Within ML-HSE06, La6In4Ga3Gd2BO24 [I-42d] is found to have an estimated energy band gap of 4.30 eV.